Estimated by a model fitted to DFT

| formula | functional | remark | result |
|---|---|---|---|
| Cr(110) on OsB2(110) (ruthenium diboride structure) | estimated r2SCAN+rVV10 | this method has passed no lab check, and failed one on pairs that react | work of interfacial separation per unit area 4.7 J/m2 |
| Hf₂Ge (112)/Ti₃SiC₂ (0001) | estimated r2SCAN+rVV10 | - | interface separation energy 4.36 J/m2 |
| I41/amd WB(112) on Pa-3 MgSe2(100) | estimated r2SCAN+rVV10 | this method failed a lab check: work of separation | interface separation energy 1.46 J/m2 |
| I4/mmm BaO2(001) on F-43m GaSb(100) | estimated r2SCAN+rVV10 | - | interface separation energy 0.53 J/m2 |
| P21/c MoO2(10-1) on Pmmn TaNi3(100) | estimated r2SCAN+rVV10 | - | interface separation energy 2.54 J/m2 |
| Co₂Si (100)/Bi₂Se₃ (0001) | estimated r2SCAN+rVV10 | this method failed a lab check: work of separation | interface separation energy 1.92 J/m2 |
| BaAg₅ (101̄0)/Nb₃B₄ (001) | estimated r2SCAN+rVV10 | - | interface separation energy 2.66 J/m2 |
| P4132 Ta3Al2C(100) on Pm-3m Sc3InN(100) | estimated r2SCAN+rVV10 | - | interface separation energy 3.64 J/m2 |
| YZn (100)/Ti₆Ge₅ (010) | estimated r2SCAN+rVV10 | - | interface separation energy 2.78 J/m2 |
| Zr₅Al₃C (0001)/Pd (110) | estimated r2SCAN+rVV10 | - | interface separation energy 4.9 J/m2 |
| Zr(0001) on OsB2(210) (ruthenium diboride structure) | estimated r2SCAN+rVV10 | this method has passed no lab check, and failed one on pairs that react | work of interfacial separation per unit area 4.73 J/m2 |
| Zr₂Ni (101)/FeAl₆ (100) | estimated r2SCAN+rVV10 | - | interface separation energy 3.75 J/m2 |